{"formula": "non-crystalline Si₀.₈Y₀.₂OxNy (N/(N+O) = 0.38)", "xc": "ML-r2SCAN meta-GGA", "remark": "a learned potential made the glass", "form. energy [eV per atom]": -2.30}
{"formula": "Mg7Zn3Se2S8", "sg": "P3m1", "case": "temperature: 300", "xc": "ML-r2SCAN meta-GGA", "isotope-pure κph at T = 300 K, averaged over directions (BTE, r2SCAN) [W/m-K]": 12.6}